Crystal; Symmetry; Method; Remark; Result
lithium zinc iron oxide Li10Zn9Fe6O20; #4; ML-r2SCAN+U; -; estimated VBM–CBM gap 1.20 eV
Cmcm Ca3VN3(100) on Pnma PtSi(011); -; ML-r2SCAN+rVV10; this method failed a lab check; interface separation energy 2.07 J/m^2